Properties predicted by machine learning for possibly hypothetical materials

When a lanthanum atom occupying a calcium lattice site in Ca2MgAs2 (Cmc21) is calculated with ML-r2SCAN+rVV10 with HSE06 band edges (remark: further charges may be stable), the donor ionization energy (0/1+) is 0.02 eV.